Rough figures, taken from calculations and perturbed at random

ZnSe, Sn_Zn with a neighbouring V_Zn [0], zinc-blende; approximate r2SCAN; migration barrier (in all three dimensions) 1 eV
quartz-type GeO2, missing oxygen atom beside a phosphorus atom occupying a germanium site; approximate HSE06; reaction energy gain for P_Ge(+1) + v_O(0) → P_Ge–v_O(+1) -1.17 eV
monoclinic HfO2, C_O-C_O pair; approximate HSE06 (remark: a level of C_O–C_O may be missing); 0/-1 transition level relative to the CBM (downward) 1.82 eV
hexagonal GaN, As at a N site next to a Li_Ga substitution; approximate HSE06 (remark: As_N–Li_Ga(+4) can rearrange into a lower defect; As_N–Li_Ga(+4) may not be converged; As_N–Li_Ga can rearrange into a lower defect; a lower state of As_N–Li_Ga(+4) may be missing); complex binding energy for total charge +4 4.19 eV